Output of a DFT surrogate for known or invented materials (not simulated directly):

compound & symmetry & method & remark & result \\
\hline
ScTaB3 & Cmcm & ML-r²SCAN & probably metallic, and in good metals electrons carry most of the heat & minimum lattice thermal conductivity 2.17 W/(m K) \\
Cs7Gd7Zn9S24 & Cc & ML-r²SCAN+rVV10 & - & distance to the next conduction band 0.03 eV \\
monoclinic La₂Ru₂Al & #15 & ML-r²SCAN & probably metallic, and in good metals electrons carry most of the heat & minimum lattice thermal conductivity 0.555 W/(m K) \\
orthorhombic CeMnB₄ & #55 & ML-r²SCAN & - & largest spin moment within a sphere 2.00 μB \\
trigonal Zn₃O₂(WO₄) & #144 & ML-r²SCAN & - & formation energy with spin-orbit coupling -1.88 eV/atom \\
FePd6Al2 & Fmmm & ML-r²SCAN & - & volume 14.3 Å³ per atom \\
orthorhombic Ba₃PbS₄ & #65 & ML-r²SCAN+rVV10 & - & mean phonon frequency 124 cm-1 \\
monoclinic Hf₃MnIr₂ & #12 & ML-r²SCAN & - & reflectance (550 nm) 50.6 % \\